At the ML-r2SCAN level, the RbGaSi2Se6(101) surface (space group Cc, No. 9) shows a surface energy σ of 0.25 J/m^2. At the ML-r2SCAN level, a neutral Ga vacancy in Lu3Zr2Ga2 (space group I4/mmm) (Ga-rich) shows an energy of formation of 2.64 eV. At the ML-r2SCAN level, Mg3Be3Bi2 (space group F222, No. 22) shows a predicted band-gap energy of 0.00 eV. At the ML-r2SCAN level, Li10Cd4S9 (space group P42/nmc, No. 137) (remark: without LO-TO splitting) shows a highest phonon wavenumber at q = 0 (without LO–TO splitting) of 448 1/cm. At the ML-r²SCAN+U level, CuFeAl2O5 (space group P-1, No. 2) shows an enthalpy of formation of -2.42 eV/atom. At the ML-r²SCAN with HSE06's shift level, amorphous Zr0.3Hf0.27Ta0.23Ti0.2O2.12 (remark: a learned potential made the glass; this method failed a lab check) shows a predicted Tauc gap of 4.44 eV. According to ML-r2SCAN, a neutral oxygen vacancy defect (Vac_{O}) in Zr5C3O2 (space group R-3m, No. 166) (O-rich) has an energy of formation of 5.41 eV. According to ML-r²SCAN+rVV10, Pnma CoB(001) on P21/m V2O5(001) (remark: this method failed a lab check) has a separation work of 1.52 J/m^2. According to ML-r²SCAN+rVV10, Ta2O5(100)/ZnO(10-10), lattice match 2 (remark: this method failed a lab check) has a separation work of 1.40 J/m^2. At the ML-HSE06 level, EuAl3(LaO3)4 (space group C2) shows a high-frequency dielectric constant ε_∞ of 4.16. At the ML-r2SCAN level, an isolated Co impurity in W (space group Im-3m, No. 229) shows a ΔH_sol (elemental solute reference) of 1.19 eV. At the ML-r2SCAN level, the (0001) surface of WB3 (space group P63/mmc) shows a surface energy σ of 3.68 J/m^2. According to ML-r²SCAN+rVV10, α-In2Se3 monolayer (tetrahedral In down)/Hf(10-10) has an unrelaxed work of separation W_sep of 5.87 J/m^2. According to ML-r2SCAN, the Y3AgSiS7(11-20) surface (space group P63, No. 173) (from the bulk band edges) has an ionization energy of 4.85 eV. According to ML-r2SCAN, NbMn2Te4P4 (space group P4/mmm, No. 123) has a predicted band-gap energy of 0.00 eV. According to ML-HSE06, F on Se's site in CaGe3Se4 (space group Pm) (remark: further charges may be stable) has a (0/−) acceptor level above the valence band of 0.82 eV.